These calculated values have been blurred a little, so none is exact

Calculations on Ti on Hf's site next to interstitial H in monoclinic HfO2 (P21/c) with approximate HSE06 yield a binding energy (positive if they attract) (Ti_Hf(-1) + H_i(-1) → Ti_Hf–H_i(-2)) of 0.37 eV.